Machine-learning estimates, not calculations

hexagonal BN (P6₃/mmc), interstitial Ge (Geᵢ) diffusion, q = -2 by surrogate r²SCAN → migration barrier 0.52 eV
CaF2 (Fm-3m), Sn migration by the interstitial mechanism, fluorite-type, charge +2 by ML-predicted r²SCAN → migration barrier 1.84 eV
α-quartz GeO₂ (P3₁21), interstitial Mo (Moᵢ) diffusion, q = +4 by surrogate r²SCAN → migration barrier 1.41 eV
3C-CSi (F4̄3m), vacancy-mediated As diffusion on the Si sublattice, q = -1 by ML-predicted r²SCAN → migration barrier 3.85 eV
zinc-blende CdTe (F4̄3m), interstitial Ar (Arᵢ) diffusion, q = 0 by ML-predicted HSE → migration barrier 0.8 eV
TiC (Fm-3m), I migration by the vacancy mechanism, rock-salt, on Ti's site, paired with a vacancy of Ti by ML-r²SCAN → migration barrier 5.1 eV
rock-salt NTi (Fm3̄m), vacancy-mediated Pt diffusion on the N sublattice by ML-r²SCAN → migration barrier 4.2 eV
hexagonal La₂O₃ (P3̄m1), interstitial Zr (Zrᵢ) diffusion, q = +2 by ML-r²SCAN → migration barrier 1.73 eV
ZrO2 (P42/nmc), Ba migration by the interstitial mechanism, tetragonal, charge +2 by estimated HSE → migration barrier 1.96 eV
diamond-cubic C (Fd3̄m), interstitial Fe (Feᵢ) diffusion, q = +1 by surrogate HSE → migration barrier 1.29 eV
fluorite-type NiSi₂ (Fm3̄m), vacancy-mediated Al diffusion on the Si sublattice by surrogate r²SCAN → migration barrier 1.74 eV
zinc-blende TeZn (F4̄3m), interstitial Co (Coᵢ) diffusion, q = 0 by ML-estimated HSE → migration barrier 0.37 eV
zinc-blende SZn (F4̄3m), vacancy-mediated As diffusion on the Zn sublattice, q = +1 by ML-estimated r²SCAN → migration barrier 2.16 eV
HfSiO4 (I41/amd), P migration by the vacancy mechanism, zircon-type, on O's site, paired with a vacancy of O, charge +1 by estimated HSE → migration barrier 2.51 eV
Al2O3 (R-3c), As migration by the vacancy mechanism, corundum, on O's site, paired with a vacancy of O, charge -1 by estimated r²SCAN → migration barrier 4.79 eV
monoclinic HfO₂ (P2₁/c), interstitial Fe (Feᵢ) diffusion, q = +2 by ML-estimated r²SCAN → migration barrier 3.45 eV
ZnSe (F-43m), Br migration by the interstitial mechanism, zinc-blende, charge -1 by ML-predicted r²SCAN → migration barrier 0.79 eV
anatase O₂Ti (I4₁/amd), interstitial Mo (Moᵢ) diffusion, q = +2 by ML-HSE → migration barrier 1.47 eV
bixbyite O₃Y₂ (Ia3̄), vacancy-mediated Se diffusion on the O sublattice, q = +2 by ML-predicted r²SCAN → migration barrier 2.14 eV
rock-salt CTa (Fm3̄m), vacancy-mediated Pt diffusion on the C sublattice by surrogate r²SCAN → migration barrier 4.09 eV
tetragonal O₃SrTi (I4/mcm), interstitial H (Hᵢ) diffusion, q = -1 by ML-estimated HSE → migration barrier 0.92 eV
YOF (R-3m), Re migration by the vacancy mechanism, rhombohedral, on Y's site, paired with a vacancy of Y, charge -2 by ML-predicted r²SCAN → migration barrier 3.43 eV
diamond-cubic Ge (Fd3̄m), interstitial Cl (Clᵢ) diffusion, q = -1 by surrogate HSE → migration barrier 1.22 eV
bixbyite O₃Sc₂ (Ia3̄), vacancy-mediated Cu diffusion on the Sc sublattice, q = -5 by ML-estimated r²SCAN → migration barrier 2.06 eV
fcc Ir (Fm3̄m), vacancy-mediated B diffusion on the Ir sublattice by surrogate r²SCAN → migration barrier 1.58 eV
rutile O₂Sn (P4₂/mnm), interstitial Si (Siᵢ) diffusion, q = +2 by ML-estimated r²SCAN → migration barrier 1.04 eV
fluorite-type CoSi₂ (Fm3̄m), vacancy-mediated Nb diffusion on the Si sublattice by estimated r²SCAN → migration barrier 2.03 eV
rock-salt MgO (Fm3̄m), vacancy-mediated Ti diffusion on the Mg sublattice, q = -1 by estimated r²SCAN → migration barrier 2.85 eV
tetragonal OSn (P4/nmm), interstitial As (Asᵢ) diffusion, q = +3 by estimated r²SCAN → migration barrier 1.1 eV
Si (Fd-3m), Ti migration by the vacancy mechanism, diamond-cubic, on Si's site, paired with a vacancy of Si, charge +1 by surrogate r²SCAN → migration barrier 1.92 eV
rock-salt NZr (Fm3̄m), vacancy-mediated Mg diffusion on the N sublattice by surrogate r²SCAN → migration barrier 3.78 eV
cuprite Cu₂O (Pn3̄m), interstitial Co (Coᵢ) diffusion, q = +1 by ML-r²SCAN → migration barrier 0.66 eV